* ScCo2P3O9 (Pnma): ML-r2SCAN+D4 compression modulus 106 GPa
* Sr2NiAuAl4 (Amm2): ML-DFT (r2SCAN) compression modulus 58 GPa
* GdTi16Ge15Se48 (P1): ML-r2SCAN+U+rVV10 compression modulus 31.8 GPa
* Bi2NiS5 (P2/m): ML-r2SCAN+rVV10 compression modulus 40.8 GPa
* Cu5AsTe3 (P4mm): ML-DFT (r2SCAN) compression modulus 65 GPa
* Ba5Ti4Ge(LaO3)10 (R-3): ML-r2SCAN+rVV10 compression modulus 131 GPa
* SmPd2As2 (I4/mmm): ML-DFT (r2SCAN) compression modulus 118 GPa
* Ta4WC4 (P4/nmm): ML-DFT (r2SCAN) compression modulus 324 GPa
* LiCaAs (P2/c): ML-r2SCAN+rVV10 compression modulus 47.5 GPa
* CaRh4Ga2 (P4_2/mnm): ML-DFT (r2SCAN) compression modulus 155 GPa
* CuBe4O5 (P-4m2): ML-r2SCAN+U compression modulus 213 GPa
* MgRh2In (P4/mmm): ML-DFT (r2SCAN) compression modulus 152 GPa
* Tl2WBr6 (I4/m): ML-r2SCAN+U+rVV10 compression modulus 21.2 GPa
* Mo2WS3O6 (I-4m2): ML-r2SCAN+U compression modulus 93 GPa
* InGe5P7 (P3m1): ML-DFT (r2SCAN) compression modulus 33.0 GPa
* Ti3CBi (Cmcm): ML-r2SCAN+rVV10 compression modulus 131 GPa
* Na8LiZr4Zn3 (Cm): ML-DFT (r2SCAN) compression modulus 20.7 GPa
* WNiCu2 (Pmc2_1): ML-DFT (r2SCAN) compression modulus 220 GPa
* InSiHf2Se6 (P3m1): ML-r2SCAN+rVV10 compression modulus 28.3 GPa
* K15Tl15Ga16As18 (P-4m2): ML-DFT (r2SCAN) compression modulus 32.6 GPa
* In2SiS5 (P1): ML-r2SCAN+rVV10 compression modulus 26.8 GPa
* CaMg5As8 (R-3m): ML-DFT (r2SCAN) compression modulus 51.5 GPa
* BaAs2O6 (P-31m): ML-DFT (r2SCAN) compression modulus 120 GPa
* TlCaF5·H2O (Cm): ML-r2SCAN+rVV10 compression modulus 59 GPa